These calculated values have been blurred a little, so none is exact

We ran approximate HSE06 on La on Hf's site next to Si on Hf's site in monoclinic HfO2 (P21/c) (remark: some electrons of La_Hf–Si_Hf(-3) may be the host's own; some electrons of Si_Hf(-2) may be the host's own) and found that its binding energy of the complex formed via La_Hf(-1) + Si_Hf(-2) → La_Hf–Si_Hf(-3) is 0.34 eV.
When the V_Be-V_O pair in wurtzite BeO (P63mc) is calculated with approximate HSE06, the binding energy (attraction positive) for v_Be(-2) + v_O(+1) → v_Be–v_O(-1) is 2.4 eV.
We ran approximate HSE06 on a complex of a Ta_Mo substitution and a missing molybdenum atom in bulk 2H-MoS2 and found that its neutral complex dissociation energy is -0.22 eV.
When As on N's site next to As on N's site in wurtzite GaN is calculated with approximate HSE06, the association energy for As_N(0) + As_N(+1) → As_N–As_N(+1) is 1.07 eV.
When In on Cd's site next to P on Te's site in sphalerite-type CdTe is calculated with approximate HSE06, the energy gain upon In_Cd(+1) + P_Te(-1) → In_Cd–P_Te(0) is 0.54 eV.
We ran approximate HSE06 on substitutional C on the Al sublattice paired with substitutional Y on the Al sublattice in α-Al2O3 (R-3c) (remark: C_Al–Y_Al(-4) has rearranged away from the named sites; the host may rearrange around C_Al–Y_Al(-4); the host may rearrange around C_Al(-3)) and found that its binding energy (attraction positive) for C_Al(-3) + Y_Al(0) + e⁻ → C_Al–Y_Al(-4) is 2.5 eV.
We ran approximate HSE06 on a complex of an Al_Si substitution and germanium substituting for silicon in diamond cubic Si (Fd-3m) and found that its neutral binding energy is 0.1 eV.
When the nearest-neighbour configuration of F occupying one O site and one Ge atom in place of a host Si atom in α-quartz SiO2 is calculated with approximate HSE06 (remark: the host may rearrange around F_O(0)), the binding energy for all-neutral constituents is 1.57 eV.